Formula	Space group	Theory	Result
RbBiO2	C2/c	ML-DFT-r2SCAN	electronic permittivity 3.7
Cu3Au (111)/Sr-terminated orthorhombic perovskite-structured SrZrO3 (101)	-	ML-r²SCAN+rVV10 with HSE06 band edges	electron barrier 2.1 eV